Estimates for ideal, clean interfaces

At the ML-predicted r2SCAN+rVV10 level, P4/mmm TiAl(101) grown on P$\bar{3}$m1 CaCd$_2$As$_2$(0001) (remark: this method failed a lab check: work of separation) shows a work of separation per unit area of 1.56 J m-2.

At the ML-predicted r2SCAN+rVV10 level, I4/m Ta$_4$N$_5$(100) grown on Pnma Ca$_2$GeO$_4$(101) (remark: this method failed a lab check: work of separation) shows a work of separation per unit area of 1.62 J m-2.

According to ML-predicted r2SCAN+rVV10, P$\bar{3}$1m Ta$_2$N(10$\bar{1}$0) grown on I4/mcm Ba$_3$SiO$_5$(001) (remark: this method failed a lab check: work of separation) has a work of separation per unit area of 1.66 J m-2.

At the ML-predicted r2SCAN+rVV10 level, P6$_3$/mmc Ru(10$\bar{1}$0) grown on C2/m MgV$_2$O$_6$(001) (remark: this method failed a lab check: work of separation) shows a work of separation per unit area of 1.5 J m-2.

According to ML-predicted r2SCAN+rVV10, P6$_3$/mmc V$_2$AlC(0001) grown on Fm$\bar{3}$m CaF$_2$(111) (remark: this method failed a lab check: work of separation) has a work of separation per unit area of 0.62 J m-2.

According to ML-predicted r2SCAN+rVV10, P6$_3$/mmc RhTe(10$\bar{1}$0) grown on Cmce CoGe$_2$(201) has a work of separation per unit area of 1.33 J m-2.

According to ML-predicted r2SCAN+rVV10, Fm$\bar{3}$m Al(100) grown on P$\bar{3}$m1 Ag$_2$F(10$\bar{1}$0) has a work of separation per unit area of 2.34 J m-2.

At the ML-predicted r2SCAN+rVV10 level, P42/mnm IrO2(100) on R-3m Bi2Te3(0001) (remark: this method failed a lab check: work of separation) shows a work of separation per unit area of 0.46 J m-2.